Properties predicted by machine learning (not simulated directly):

[ML-r2SCAN+rVV10 with HSE06 band edges] copper indium sulfide (101) (I-42d)/barium stannate (110) (Pm-3m) stack: valence band lineup (CuInS2 measured from BaSnO3) = 2.34 eV
[ML-r2SCAN+rVV10 with HSE06 band edges] Pm-3m CsBr(110) on R-3c Ga2O3(10-11): valence band lineup (CsBr measured from Ga2O3) = 1.18 eV